| formula | space group | case | method | defect formation energy [eV] |
|---|---|---|---|---|
| monoclinic Na3BN2 | P2_1/c | V_N^0, N-rich limit | ML-r²SCAN | 3.60 |